Formula  Symmetry  Theory  Resistivity times mean free path along worst axis [×10⁻¹⁶ Ω m²]
Y2Pd2Si3  Cmcm  ML-r2SCAN meta-GGA  42.9